Neural-network predictions for materials that may not exist.

crystal, symmetry, theory, plasma energy [eV]
Sc10Si3, P6_3/m, ML-r²SCAN, 1.43